Machine-learning estimates, not calculations

{"compound": "δ-NbN(100) covered by tetragonal TaO₂(100)", "method": "ML-predicted r2SCAN+rVV10", "work of separation [J/m²]": 1.33}
{"compound": "rhombohedral RbTmS₂(0001) covered by hexagonal Ti₂GaC(0001)", "method": "ML-predicted r2SCAN+rVV10", "remark": "this method failed a lab check: work of separation", "work of separation [J/m²]": 0.4}
{"compound": "P-3m1 PdTe2(0001) on P41212 SiO2(001)", "method": "ML-predicted r2SCAN+rVV10", "remark": "this method failed a lab check: work of separation", "work of separation [J/m²]": 0.75}
{"compound": "Fm-3m Fe3Si(111) on P63/mmc Mg(10-10)", "method": "ML-predicted r2SCAN+rVV10", "work of separation [J/m²]": 1.99}
{"compound": "Pm-3m Pd3Sn(100) on P4/nmm LaCuOSe(102)", "method": "ML-predicted r2SCAN+rVV10", "remark": "this method failed a lab check: work of separation", "work of separation [J/m²]": 1.7}
{"compound": "Al₃Sc(111)/YPO₄(100)", "method": "ML-predicted r2SCAN+rVV10", "remark": "this method failed a lab check: a work of adhesion's change between two substrates", "work of separation [J/m²]": 0.84}
{"compound": "trigonal MgAl₂C₂(0001) covered by cubic CaS(100)", "method": "ML-predicted r2SCAN+rVV10", "work of separation [J/m²]": 0.67}
{"compound": "tetragonal Cu₂CdGeSe₄(001) covered by cubic YMg(100)", "method": "ML-predicted r2SCAN+rVV10", "remark": "this method failed a lab check: work of separation", "work of separation [J/m²]": 3.17}